Approximate values: calculated results with some random noise added.

Turning to Cu with Tc in solid solution (500 K), the approximate r2SCAN free energy of grain boundary segregation amounts to about -0.1 eV.
For P on N's site next to interstitial N in wurtzite GaN (P63mc), the approximate HSE06 binding energy Eb for neutral pair from neutral constituents (positive = bound) is about 0.44 eV.
When the O–Li complex (ON–LiGa) in alpha-GaN is treated with approximate HSE06, the binding energy Eb for neutral pair from neutral constituents (positive = bound) is 3.80 eV.
Approximate r2SCAN+rVV10 with HSE06 band edges conduction band offset (film relative to the substrate) for I4mm Pb2ZrTiO6(100) [perovskite (110)] on Pnma Bi2S3(100): about 1.0 eV.
For the E_seg relative to the bulk of Sb for Si in plane 2 (site 4, with 4 Si as neighbours) at a contact of amorphous Mo0.33Si0.67 on Si, sample 2, approximate r2SCAN (Ansatz, unrelaxed, k points: 2, spin orbit: False) yields -0.6 eV.
The change in the band offsets of Al0.5Ga0.5As relative to GaAs obtained with approximate r2SCAN for antimony substituted for arsenic at the interface of Al0.5Ga0.5As grown on GaAs(001) (at a coverage of 1.56 × 10¹⁴ atoms cm⁻²) is 0.00 eV.
We report the approximate r2SCAN work of separation W_sep without relaxation for MnW on amorphous HfO2 (remark: a learned potential made the glass) as 3.2 J/m^2.
Approximate r2SCAN puts the metastable trap level Et − Ev (3+/2+) for Sn on In's site next to a vacancy of O in InGaZnO4 (P2/m, an ordered alloy) at 1.69 eV.
Note on a W0.25Mo0.75S2/MoSe2 heterobilayer (remark: this method failed a lab check: barrier for holes): valence band offset (bottom layer relative to the top layer) with approximate r2SCAN+rVV10 with HSE06 band edges is about 0.62 eV.
The value we adopt for the approximate PBE0 binding energy Eb for La_Hf^{×} + P_Si^{•} → (La_Hf–P_Si)^{•} (positive = bound) of the P–La complex (PSi–LaHf) in tetragonal HfO4Si (I4_1/amd) is about 0.23 eV.
In the approximate r2SCAN description of the vacancy–Al complex (VO–AlLa) in hexagonal La2O3, the trap level Et − Ev (2+/+) is 2.7 eV.
In approximate r2SCAN (VASP, unrelaxed, k points: 4), the E_seg relative to the bulk associated with As_Si at the a-Ti0.62(Si,Ge)0.38/Si0.5Ge0.5 contact (sample 3, plane 1, site 1, neighbors: 3 Ti, 2 Ge, 1 Si) is -1.4 eV.
The approximate HSE06 + spin-orbit coupling data give the valence band offset (first layer relative to the second layer) for the Zn0.375Cd0.375Mg0.25Se–Cd0.625Mg0.375S0.5Se0.5 heterointerface on InP(110) as 0.50 eV.
Question: For the N-for-As or N-for-P substitution at the heterointerface of In0.5Ga0.5P on (001)-oriented GaAs (at a coverage of 1.56 × 10¹⁴ atoms cm⁻²), what is the energy change on moving the impurity from the main interface site to the As site in the 7th atomic layer of GaAs in approximate r2SCAN? Answer: 0.3 eV.
